| crystal | theory | remark | unrelaxed work of separation [J/m^2] |
|---|---|---|---|
| Ir₃V/ZrO₂, interfacial oxygen 7 nm⁻² | ML-DFT (r2SCAN) | a learned potential made the glass | 2.92 |
| largely disordered Pt₃Sr/HfO₂, interfacial oxygen 4.5 nm⁻² | ML-DFT (r2SCAN) | a learned potential made the glass | 2.96 |
| VY/SiO₂ | ML-DFT (r2SCAN) | a learned potential made the glass | 3.04 |
| crystalline ReW/HfO₂ | ML-DFT (r2SCAN) | a learned potential made the glass | 2.83 |
| crystalline Re/HfO₂, interfacial oxygen 7 nm⁻² | ML-DFT (r2SCAN) | a learned potential made the glass | 1.85 |
| Zr₃Os/HfSiO₄ | ML-DFT (r2SCAN) | a learned potential made the glass | 2.60 |
| IrRe/Al₂O₃, interfacial oxygen 7 nm⁻² | ML-DFT (r2SCAN) | a learned potential made the glass | 1.59 |
| crystalline RuAuN2 on amorphous ZrO2 | ML-DFT (r2SCAN) | a learned potential made the glass | 1.59 |
| Ta₃Be/ZrO₂ | ML-DFT (r2SCAN) | a learned potential made the glass | 3.69 |
| crystalline Zr₃TiC₄/SiO₂ | ML-DFT (r2SCAN) | a learned potential made the glass | 1.49 |
| ZrPb/ZrO₂, interfacial oxygen 2 nm⁻² | ML-DFT (r2SCAN) | a learned potential made the glass | 2.93 |
| crystalline TaTiC₂/HfO₂ | ML-DFT (r2SCAN) | a learned potential made the glass | 1.73 |